Surrogate-model predictions for possibly hypothetical materials (not calculations):

[ML-r2SCAN+rVV10] Al(111)/Ti-ended PbTiO3(100) (tetragonal perovskite structure) (remark: this method failed a lab check): contact angle θ = 77 degrees
[ML-r2SCAN+rVV10] Zr(0001) on SnO(001) (litharge structure) (remark: this method failed a lab check): contact angle θ = 101 degrees
[ML-r2SCAN+rVV10] Ni(001) on TiSi(001) (FeB structure) (remark: this method failed a lab check): contact angle θ = 61 degrees
[ML-r2SCAN+rVV10] In(101)/Zr-ended SrZrO3(101) (orthorhombic perovskite structure) (remark: this method failed a lab check): contact angle θ = 67 degrees
[ML-r2SCAN+rVV10] Cu3Au(111)/IrSi(010) (MnP structure) (remark: this method failed a lab check): contact angle θ = 23 degrees
[ML-r2SCAN+rVV10] Cu3Au(111) on Ca-ended CaZrO3(010) (orthorhombic perovskite structure) (remark: this method failed a lab check): contact angle θ = 113 degrees
[ML-r2SCAN+rVV10] Ca(111)/Zr-ended ZrB2(0001) (aluminium diboride structure) (remark: this method failed a lab check): contact angle θ = 0 degrees
[ML-r2SCAN+rVV10] Tl(0001)/Pd2Si(10−11) (Fe2P structure) (remark: this method failed a lab check): contact angle θ = 0 degrees
[ML-r2SCAN+rVV10] NiAl(110)/BeAl2O4(100) (olivine structure) (remark: this method failed a lab check): contact angle θ = 102 degrees
[ML-r2SCAN+rVV10] Pt3Sn(111)/Sc2O3(110) (bixbyite structure) (remark: this method failed a lab check): contact angle θ = 108 degrees
[ML-r2SCAN+rVV10] Mo(110)/LaB6(111) (calcium hexaboride structure) (remark: this method failed a lab check): contact angle θ = 94 degrees
[ML-r2SCAN+rVV10] Os(0001)/Nb2O5(100) (B-type pentoxide structure) (remark: this method failed a lab check): contact angle θ = 127 degrees
[ML-r2SCAN+rVV10] Os(0001)/NaCl(110) (rock salt structure) (remark: this method failed a lab check): contact angle θ = 147 degrees
[ML-r2SCAN+rVV10] Al(001)/YF3(010) (β-YF3 structure) (remark: this method failed a lab check): contact angle θ = 142 degrees
[ML-r2SCAN+rVV10] Au(001)/TiC(110) (rock salt structure) (remark: this method failed a lab check): contact angle θ = 4 degrees
[ML-r2SCAN+rVV10] Li(110)/ZrN(110) (rock salt structure) (remark: this method failed a lab check): contact angle θ = 0 degrees
[ML-r2SCAN+rVV10] Tl(0001)/ZnF2(110) (rutile structure) (remark: this method failed a lab check): contact angle θ = 83 degrees
[ML-r2SCAN+rVV10] Ta(110)/InTaO4(010) (wolframite structure) (remark: this method failed a lab check): contact angle θ = 93 degrees
[ML-r2SCAN+rVV10] Ti(0001)/Zr-ended ZrB2(0001) (aluminium diboride structure) (remark: this method failed a lab check): contact angle θ = 38 degrees
[ML-r2SCAN+rVV10] Fe(110) on TaB(111) (CrB structure) (remark: this method failed a lab check): contact angle θ = 48 degrees
[ML-r2SCAN+rVV10] Co(0001) on Ta3N5(110) (pseudobrookite structure) (remark: this method failed a lab check): contact angle θ = 100 degrees
[ML-r2SCAN+rVV10] Pt3Sn(111) on TaC(110) (rock salt structure) (remark: this method failed a lab check): contact angle θ = 3 degrees
[ML-r2SCAN+rVV10] Ni(111)/HfC(001) (rock salt structure) (remark: this method failed a lab check): contact angle θ = 72 degrees
[ML-r2SCAN+rVV10] W(110) on NaCl(110) (rock salt structure) (remark: this method failed a lab check): contact angle θ = 147 degrees
[ML-r2SCAN+rVV10] Ti(0001)/PdCoO2(01−11) (delafossite structure) (remark: this method failed a lab check): contact angle θ = 8 degrees
[ML-r2SCAN+rVV10] Ni(001)/RuSi(110) (caesium chloride structure) (remark: this method failed a lab check): contact angle θ = 58 degrees
[ML-r2SCAN+rVV10] Rh(111)/S-ended Ti2SC(0001) (211 MAX structure) (remark: this method failed a lab check): contact angle θ = 95 degrees
[ML-r2SCAN+rVV10] AgMg(110)/TiO2(101) (anatase structure) (remark: this method failed a lab check): contact angle θ = 86 degrees
[ML-r2SCAN+rVV10] Zn(0001)/Nb-ended Nb2AlC(0001) (211 MAX structure) (remark: this method failed a lab check): contact angle θ = 1 degrees
[ML-r2SCAN+rVV10] In(101)/RuO2(110) (rutile structure) (remark: this method failed a lab check): contact angle θ = 0 degrees
[ML-r2SCAN+rVV10] Pt(111)/La2SiO5(−101) (X1 oxyorthosilicate structure) (remark: this method failed a lab check): contact angle θ = 117 degrees
[ML-r2SCAN+rVV10] Sn(100) on Ti-ended Ti3AlC2(0001) (312 MAX structure) (remark: this method failed a lab check): contact angle θ = 0 degrees